Neither calculated nor measured, every value below is a machine-learned model's estimate of what the named method would find. Some random noise has been added.

In the case of the amorphous AlLaO3/Ge(001) heterointerface hosting C on the Ge sublattice (remark: an idealized interface; a learned potential made the glass), the segregation energy (best interface site versus semiconductor bulk, negative values favour pile-up) from ML-estimated r2SCAN is about -0.98 eV.
For Al on the Si sublattice next to the W interstitial in orthorhombic Si2N2O, the binding energy (drop in energy from two distant neutral defects to one neutral pair) expected from ML-estimated HSE06 is 5.6 eV.
For substitutional F as a nearest neighbour of the Co-on-C substitution in diamond, the ML-estimated HSE06 complex binding energy (sum of the two neutral formation energies minus that of the neutral pair) is about 6.0 eV.
Note that the ML-estimated r2SCAN film-substrate work of separation (including relaxation, with the impurity remaining on the surface where it is more stable) for the Pb(001)/calcium hexaboride-type LaB6(111) interface with 8.7 atoms of Cl per square nanometre (remark: not checked against measurements) is about 0.2 J/m2.
With ML-estimated HSE06, the interstitial trapping energy for a single S4V defect in germanium after capturing the Li_i defect (remark: all defects neutral) is about 1.8 eV.
The table lists the ML-estimated r2SCAN interfacial work of separation (both surfaces relaxed, impurity retained by the one that binds it more strongly) for the Ag(111)/Nb2O5(111) (B-type pentoxide structure) interface after the addition of 7.9e14 F atoms per square centimetre (remark: not checked against measurements) as 0.78 J/m2.
For a defect pair in LaAlO3 (R-3c) with an extra Nb atom between lattice sites next to one Mo atom in an interstitial position, the ML-estimated HSE06 neutral complex binding energy is 2.97 eV.
Within ML-estimated r2SCAN, the minimum segregation energy (interface minus semiconductor interior, at the most favourable site) for substitutional Se on the Si site placed at the Ni3Ge (Cu3Au type)-on-SiGe(001) interface (remark: an idealized interface) comes to -1.72 eV.
Here the interstitial binding energy (relative to the existing neutral cluster and a distant neutral interstitial, positive if bound) for a vacancy whose nearest neighbours include four Ge in Si (Fd-3m) after capturing an extra Ru atom between lattice sites is given by ML-estimated HSE06 as 3.3 eV.
